Machine-learning estimates, not calculations

* cubic AlAs (110)/cubic GaN (110) junction: surrogate r2SCAN+rVV10 separation work 1.83 J/m2
* monoclinic CuAl (11-2)/monoclinic BaBiO3 (111) junction: surrogate r2SCAN+rVV10 (remark: this method failed a lab check: work of separation) separation work 2.84 J/m2
* cubic ZrN (100)/hexagonal NbAu2 (10-10) junction: surrogate r2SCAN+rVV10 separation work 2.68 J/m2
* antifluorite Rh2P (111)/cubic LuPd (100) junction: surrogate r2SCAN+rVV10 separation work 3.9 J/m2
* Fm-3m LaBi(100) on P63/mcm Hf5Ge3(10-10): surrogate r2SCAN+rVV10 separation work 2.09 J/m2
* hexagonal Hf5Ge3 (10-10)/orthorhombic YF3 (010) junction: surrogate r2SCAN+rVV10 (remark: this method failed a lab check: work of separation) separation work 1.23 J/m2
* CsCl-type PrHg (100)/hexagonal Ru (10-10) junction: surrogate r2SCAN+rVV10 separation work 4.01 J/m2
* I41/amd Mg2NF(001) on Fm-3m Li2Te(111): surrogate r2SCAN+rVV10 separation work 0.53 J/m2